# Estimates from a network trained on simulations for materials that may not exist

Cs2K5Mo3O13 [P2/c, No. 13] by ML-r2SCAN+U => largest spin moment within a sphere 0.73 μB
CGeMn3 [I4/mcm, No. 140] by ML-r2SCAN meta-GGA => hydrostatic bulk modulus 137 GPa
CCl2N2Sr2 [C2/m, No. 12] by ML-r2SCAN meta-GGA => distance to the next valence band 0.012 eV
ordered Cd0.25Zn0.75O [Pmn21, No. 31] by ML-r2SCAN meta-GGA => largest harvesting figure 18.93 GPa
C8H11ClMgN2O3Te [P-1] by ML-r2SCAN+rVV10 => electron density of states mass 7.5 m_e
BaH4Ni [Cmc21, No. 36] by ML-r2SCAN+U => hole density of states mass 3.59 m_e
Ga2Se6V [P1, No. 1], 300 K by ML-r2SCAN+rVV10 => tunnelling percent of conductivity 3.8
Ca2Cl2Se [R-3m, No. 166] by ML-r2SCAN+rVV10 => electron mass (in the ab plane) 0.55 m_e